ML estimates for materials that may not exist (not simulated directly):

We ran ML-DFT (r2SCAN) on Bi2Sr4O9 in #165 and found that its static dielectric constant κ is 12.3.

We ran ML-r²SCAN and r²SCAN+rVV10 on BaAg2SiSe3S in #1 and found that its static dielectric constant κ is 11.6.

When Na6Ge2W2Se7O6 in #215 is calculated with ML-DFT (r2SCAN), the static dielectric constant κ is 6.02.

We ran ML-r²SCAN and HSE06 on Mn3SnO8 in #3 and found that its static dielectric constant κ is 17.2.

When AgPN3F6 in C2/m is calculated with ML-r²SCAN and r²SCAN+rVV10, the static dielectric constant κ is 4.82.

When ordered Sr0.5Ca0.5S in #166 is calculated with ML-r²SCAN and r²SCAN+rVV10, the static dielectric constant κ is 10.5.

When BaLi2O2 in #141 is calculated with ML-PBE0, the static dielectric constant κ is 15.6.

When CsAg2VS4 in #40 is calculated with ML-r²SCAN and r²SCAN+rVV10, the static dielectric constant κ is 7.4.

When SmMn2O5 in Pbam is calculated with ML-r²SCAN, with HSE06's ε∞, the static dielectric constant κ is 13.7.

We ran ML-r²SCAN+U and HSE06 on CdNi2Mo3F18 in #4 and found that its static dielectric constant κ is 6.15.

We ran ML-r²SCAN+U and PBEsol+U on SrCaCo(PO4)2 in P-1 and found that its static dielectric constant κ is 8.9.

We ran ML-DFT (r2SCAN) on Rb4CuAuP2 in C2/m and found that its static dielectric constant κ is 11.2.